Formula, Theory, Remark, Interfacial cleavage energy [J/m^2]
interface between Cu3Au(111) and LiYF4(112), ML-r2SCAN+rVV10, this method failed a lab check, 0.44
interface between Cu3Au(111) and KCl(001), ML-r2SCAN+rVV10, this method failed a lab check, 0.39
interface between Co(0001) and IrSi(011), ML-r2SCAN+rVV10, this method failed a lab check, 3.66
interface between K(110) and Ti-ended Ti2AlC(0001), ML-r2SCAN+rVV10, this method failed a lab check, 1.11
interface between Sb(0001) and B-ended W2B(001), ML-r2SCAN+rVV10, this method failed a lab check, 1.08
interface between Au(001) and C54-type TiSi2(010), ML-r2SCAN+rVV10, this method failed a lab check, 2.77
interface between In(101) and LiYF4(112), ML-r2SCAN+rVV10, this method failed a lab check, 0.28
Pt(001) on LaPO4(010) (monazite structure), ML-r2SCAN+rVV10, this method failed a lab check, 0.72
Cu3Au(111) on C(110) (diamond structure), ML-r2SCAN+rVV10, this method failed a lab check, 2.89
Pd(111) on SiC(110) (zinc blende structure), ML-r2SCAN+rVV10, this method failed a lab check, 3.75
interface between Ir(111) and Y2O3(110), ML-r2SCAN+rVV10, this method failed a lab check, 1.52
Ru(0001) on YOF(0001) (rhombohedral oxyfluoride structure), ML-r2SCAN+rVV10, this method failed a lab check, 0.60
interface between V(110) and NbB(010), ML-r2SCAN+rVV10, this method failed a lab check, 4.90
interface between RuAl(110) and C-ended W2C(110), ML-r2SCAN+rVV10, this method failed a lab check, 3.69
interface between Cu(001) and NiSi(011), ML-r2SCAN+rVV10, this method failed a lab check, 3.08
interface between Cd(0001) and InTaO4(−111), ML-r2SCAN+rVV10, this method failed a lab check, 0.63
interface between Tl(0001) and BeO(11−20), ML-r2SCAN+rVV10, this method failed a lab check, 0.35
interface between Na(110) and ZrN(110), ML-r2SCAN+rVV10, this method failed a lab check, 1.48
interface between Sb(0001) and WO3(−101), ML-r2SCAN+rVV10, this method failed a lab check, 0.35
interface between NiAl(110) and C49-type TiSi2(001), ML-r2SCAN+rVV10, this method failed a lab check, 2.94
Pd(001) on LaPO4(010) (monazite structure), ML-r2SCAN+rVV10, this method failed a lab check, 0.74
interface between Al(001) and WSi2(001), ML-r2SCAN+rVV10, this method failed a lab check, 2.52
interface between Sc(0001) and TiO2-ended SrTiO3(001), ML-r2SCAN+rVV10, this method failed a lab check, 3.28
Re(0001) on ReB2(11−20) (rhenium diboride structure), ML-r2SCAN+rVV10, this method failed a lab check, 5.57